Estimates from a network trained on simulations:

Crystal; Theory; Remark; Threshold voltage shift [V]
amorphous SiO2/HfO2 interface modified by an oxide layer of 50 at.% Al and 50 at.% Y on a cation basis; ML-DFT (r2SCAN); "a learned potential made the glass; this method failed a lab check; the HfO2 is largely crystalline"; -0.17